Learned estimates of DFT results for possibly hypothetical materials (not calculations):

AgInSe$_2$ (silver indium diselenide) (space group P-42$_1$m, No. 113) by ML-r²SCAN => hole mass 0.7 m_e
(103)-oriented InRh$_2$Ge surface (space group P4/mmm, No. 123) by ML-r2SCAN+rVV10 => work function 4.6 eV
AlRu$_2$Ge (space group P4/mmm, No. 123) by ML-GGA-PBEsol => predicted band gap 0.0 eV
CaIn2P2 (space group P63/mmc) by ML-rev-vdW-DF2 => predicted band gap 0.6 eV
GeS$_2$ (germanium(IV) sulfide) (space group I4$_1$/acd, No. 142), aluminum-on-germanium substitution (Al$_{Ge}$) by ML-HSE (remark: further charges may be stable) => transition level above valence band (+1/0) 0.2 eV
Ti$_4$Y$_2$Na$_2$TeO$_{14}$ (space group Cmcm, No. 63) by ML-r²SCAN => formation energy -3.0 eV per atom
TaN(10-10) (P-62m)/hexagonal CuAlO$_2$(10-10) by ML-r2SCAN+rVV10 with HSE06 band edges (remark: this method failed a lab check) => electron barrier 1.4 eV
PaAgS$_3$ (space group Pm-3m, No. 221) by ML-r2SCAN+rVV10 => electron effective mass 4 electron masses
OsKOCl$_4$ (space group C2/m, No. 12) by ML-r2SCAN+rVV10 => hole mass 1.2 m_e
amorphous S93Ti7 oxynitride with 16% N by an ML model of a learned potential => density 3.0 g/cm³
NiPt$_2$O$_6$As (space group C2/c, No. 15) by ML-r2SCAN+U => formation energy -0.9 eV per atom
tetragonal Zn$_3$P$_2$(001) covered by cubic NaBr(100) by ML-r2SCAN+rVV10 with HSE06 band edges => valence offset (film less substrate) -3.8 eV